Estimates from a network trained on simulations for real and hypothetical materials.

PuBa$_2$O$_5$ in C2/c was studied in ML-r2SCAN+U, where its predicted E$_{gap}$ equals 1.56 eV.